crystal, symmetry, theory, C_abs/V of a small sphere in water (400–700 nm) [μm²/μm³]
MgCu6O8Br, Fm-3m, ML-r2SCAN, 17.6